Estimates for ideal, clean interfaces

WC-type ZrTe(10-10)/scheelite-type SrZnF4(101) stack by ML-r2SCAN+rVV10 (remark: this method failed a lab check: work of separation) => W_sep 0.33 J/m²
cubic MgPd(110)/tetragonal Ta2Ni(211) stack by ML-r2SCAN+rVV10 => W_sep 3.28 J/m²
monoclinic Cu2GeS3(010)/rhombohedral LaAlO3(11-20) stack by ML-r2SCAN+rVV10 => W_sep 1.16 J/m²
fcc Au(110)/bcc V(110) stack by ML-r2SCAN+rVV10 => W_sep 3.97 J/m²
tetragonal FePt(101)/pyrochlore Bi2Ru2O7(111) stack by ML-r2SCAN+rVV10 => W_sep 1.87 J/m²
β-Mo2N(101)/c-BN(110) stack by ML-r2SCAN+rVV10 (remark: this method failed a lab check: work of separation) => W_sep 2.8 J/m²
AlB2-type YSi2(10-11)/rhombohedral Bi3Se4(0001) stack by ML-r2SCAN+rVV10 => W_sep 0.78 J/m²
MoO3(100) covered by NiAl(110) by ML-r2SCAN+rVV10 (remark: this method failed a lab check: a work of adhesion's change between two substrates) => W_sep 1.33 J/m²
tetragonal AgGaSe2(101)/tetragonal CuBSe2(101) stack by ML-r2SCAN+rVV10 => W_sep 0.78 J/m²
Sr-terminated SrZrO3(010) covered by Y(0001) by ML-r2SCAN+rVV10 (remark: this method failed a lab check: a work of adhesion's change between two substrates) => W_sep 1.48 J/m²
chalcopyrite CuAlTe2(001)/cubic BaSnO3(110) stack by ML-r2SCAN+rVV10 => W_sep 1.53 J/m²
rock-salt NaI(110)/cubic LiBr(100) stack by ML-r2SCAN+rVV10 => W_sep 0.23 J/m²
α-Ga(100)/tetragonal TaO2(100) stack by ML-r2SCAN+rVV10 => W_sep 0.46 J/m²
trigonal CaO2H2(0001)/orthorhombic LaOS(111) stack by ML-r2SCAN+rVV10 => W_sep 0.6 J/m²
Fm-3m ScS(100) on P43212 SiO2(001) by ML-r2SCAN+rVV10 (remark: this method failed a lab check: work of separation) => W_sep 2.29 J/m²
Pm-3m VTc(111) on Pmmn TaNi3(001) by ML-r2SCAN+rVV10 => W_sep 4.29 J/m²
rutile CoF2(101)/trigonal Te(10-10) stack by ML-r2SCAN+rVV10 => W_sep 0.31 J/m²
Ti(0001) on NbB(111) (CrB structure) by ML-r2SCAN+rVV10 (remark: this method has passed no lab check, and failed one on pairs that react) => W_sep 4.93 J/m²
hexagonal V2AlC(0001)/Ruddlesden-Popper Ba2ZrS4(001) stack by ML-r2SCAN+rVV10 (remark: this method failed a lab check: work of separation) => W_sep 1.97 J/m²
CsCl-type YbIn(100)/CdSb-type ZnAs(001) stack by ML-r2SCAN+rVV10 (remark: this method failed a lab check: work of separation) => W_sep 1.64 J/m²
N-terminated Ti3AlN(001) covered by Sr(111) by ML-r2SCAN+rVV10 (remark: this method has passed no lab check, and failed one on pairs that react) => W_sep 1.27 J/m²
fcc Cu(111)/tetragonal Zr2Si(001) stack by ML-r2SCAN+rVV10 => W_sep 3.35 J/m²
monoclinic CoGe(100)/trigonal Er2O2Se(0001) stack by ML-r2SCAN+rVV10 (remark: this method failed a lab check: work of separation) => W_sep 1.15 J/m²
bcc Ta(110)/triclinic Ca2V2O7(101) stack by ML-r2SCAN+rVV10 (remark: this method failed a lab check: work of separation) => W_sep 1.57 J/m²